Estimates for ideal, clean interfaces

Nb$_3$Sn(100)/HfSi$_2$(010) junction by ML-r2SCAN+rVV10 => work of separation (WoS) 4.17 J m⁻²
Ba$_3$In$_2$O$_6$(001)/Pb$_2$ZrTiO$_6$(110) [perovskite (100)] junction by ML-r2SCAN+rVV10 => work of separation (WoS) 2.69 J m⁻²
Pm-3m CuAu3(100) on I-42d ZnSnP2(100) by ML-r2SCAN+rVV10 (remark: this method failed a lab check: work of separation) => work of separation (WoS) 1.88 J m⁻²
Fd-3m C(100) on I4/mmm Sr2ZnN2(001) by ML-r2SCAN+rVV10 => work of separation (WoS) 1.36 J m⁻²
AuBr(001)/rhombohedral LaAlO$_3$(10-14) junction by ML-r2SCAN+rVV10 => work of separation (WoS) 0.29 J m⁻²
V(110)/Ca$_2$SiO$_4$(100) junction by ML-r2SCAN+rVV10 (remark: this method failed a lab check: work of separation) => work of separation (WoS) 1.13 J m⁻²
Mo(110)/Bi$_4$Te$_3$(10-14) junction by ML-r2SCAN+rVV10 (remark: this method failed a lab check: work of separation) => work of separation (WoS) 2.56 J m⁻²
CuInS$_2$(110)/V$_2$MoO$_8$(010) junction by ML-r2SCAN+rVV10 => work of separation (WoS) 0.71 J m⁻²